Estimated by a model fitted to DFT

crystal	functional	remark	result
Cccm SrGa2Te4(010) on P2/c ZnWO4(110)	estimated r2SCAN+rVV10	-	ideal work of separation (W_sep) 0.83 J/m^2
Fm-3m PtSn2(110) on P3121 BeF2(10-11)	estimated r2SCAN+rVV10	this method failed a lab check: work of separation	ideal work of separation (W_sep) 0.42 J/m^2
Ti(10-10) on top of Pt₃Si(11-1)	estimated r2SCAN+rVV10	-	ideal work of separation (W_sep) 5.48 J/m^2
Pt₃Sn(111) in contact with rutile-type RuO₂(110)	estimated r2SCAN+rVV10	this method has passed no lab check, and failed one on pairs that react	separation work 1.64 J/m^2